{"formula": "CrGe₂NpS₆", "sg": "C2/m", "xc": "ML-DFT (r2SCAN)", "m_e* [m0]": 5.2}
{"formula": "AlAs₁₋ₓSbₓ (x = 0.75)/In₀.₆₈₇₅Al₀.₀₆₂₅Ga₀.₂₅As heterostructure, pseudomorphic on InAs(001)", "xc": "ML-HSE06 with spin–orbit coupling", "remark": "this method failed a lab check", "conduction band lineup (In₀.₆₈₇₅Al₀.₀₆₂₅Ga₀.₂₅As measured from AlAs₀.₂₅Sb₀.₇₅) [eV]": -1.13}
{"formula": "1L-h-BN/PtTe interface", "xc": "ML-r2SCAN+rVV10 with HSE06 band edges", "remark": "this method failed a lab check", "Schottky barrier Φ_n [eV]": 3.58}
{"formula": "Zn2TeS", "sg": "Cm", "xc": "ML-r2SCAN+rVV10", "estimated E_gap [eV]": 1.63}
{"formula": "UWGe", "sg": "P21/m", "xc": "ML-hybrid DFT (HSE06)", "estimated E_gap [eV]": 0.00}
{"formula": "Co₂CuSe₃", "sg": "Pnma", "xc": "ML-r2SCAN+rVV10", "incompressibility [GPa]": 66}
{"formula": "AlGa₃O₃", "sg": "C2/m", "xc": "ML-hybrid DFT (HSE06)", "estimated E_gap [eV]": 0.00}
{"formula": "β-Al₀.₂₅In₀.₂₅Ga₁.₅O₃/β-(AlₓIn₁₋ₓ)₂O₃ (x = 0.75) heterostructure, pseudomorphic on β-Ga₂O₃(001)", "xc": "an ML model of a dielectric-dependent hybrid with spin–orbit coupling", "remark": "this method failed a lab check", "valence band lineup (β-Al₀.₂₅In₀.₂₅Ga₁.₅O₃ measured from β-Al₁.₅In₀.₅O₃) [eV]": 0.29}
{"formula": "AuDy₃N", "sg": "Pm3̄m", "case": "(2 1 0) face", "xc": "ML-DFT (r2SCAN)", "work function φ [eV]": 2.93}
{"formula": "CaNaOTe₂Y", "sg": "Cmcm", "case": "migration of the sodium vacancy, ion charge: 1, path: the easiest", "xc": "ML-HSE06 on a learned potential's paths", "migration barrier [eV]": 0.56}
{"formula": "La₂Ni₇O₁₇W₃", "sg": "Cmce", "xc": "ML-r2SCAN+U", "clamped-ion dielectric permittivity ε(∞)": 5.84}
{"formula": "InₓGa₁₋ₓP (x = 0.375)/InₓGa₁₋ₓAs (x = 0.625) heterostructure, pseudomorphic on In₀.₆₈₇₅Al₀.₃₁₂₅P(001)", "xc": "ML-HSE06 with spin–orbit coupling", "remark": "this method failed a lab check", "conduction band lineup (In₀.₆₂₅Ga₀.₃₇₅As measured from In₀.₃₇₅Ga₀.₆₂₅P) [eV]": -0.66}
{"formula": "amorphous In₄Se₇₆S₂₀", "xc": "ML-r2SCAN+rVV10", "remark": "a learned potential made the glass", "modulus of elasticity [GPa]": 12.1}
{"formula": "Au₃Zn", "sg": "Pm3̄m", "xc": "ML-DFT (r2SCAN)", "plasma frequency [eV]": 8.33}
{"formula": "Co₄NiS₈V", "sg": "R3m", "xc": "ML-DFT (r2SCAN)", "incompressibility [GPa]": 117}
{"formula": "NbSe₃Tl", "sg": "Cmc2₁", "xc": "ML-r2SCAN+rVV10", "estimated E_gap [eV]": 0.00}